Output of a DFT surrogate (not first-principles results).

orthorhombic NaAgZnTe₂ (space group Pnma, orthorhombic) by ML-r²SCAN+rVV10 → G 14.4 GPa
Os(0001)–1L PbI₂ interface by ML-r²SCAN+rVV10 → unrelaxed work of adhesion 0.61 J/m^2
CaIn2O3 (space group Cm) by ML-HSE06 → estimated band gap 2.23 eV
Rb5AuSb2 (space group R3), Rb migration by the vacancy mechanism, charge: 2, path: the easiest by ML-HSE06 on a learned potential's paths → diffusion barrier 0.22 eV
amorphous 65.6TiO₂·28.6GeO₂·5.8P₂O₅ by ML-r²SCAN+rVV10 (remark: a learned potential made the glass) → formation energy E_f -2.76 eV atom⁻¹
Sc gate electrode on ZrO₂, with 2 interfacial O atoms per nm² by ML-r2SCAN (remark: a learned potential made the glass; this method failed a lab check) → EWF 3.49 eV
tetragonal Mg₃ZnSe₃S (space group I4̄2m, tetragonal), Au incorporated on the Se sublattice by an ML model of the study of a defect (r²SCAN+rVV10, against HSE06's band edges) (remark: further charges may be stable) → defect formation energy E_f (EF at midgap, most favorable chemical potentials) 2.41 eV
orthorhombic MgIn₂SiAs₄ (space group Pmc2₁, orthorhombic) by ML-G0W0 with spin-orbit coupling → estimated band gap 1.33 eV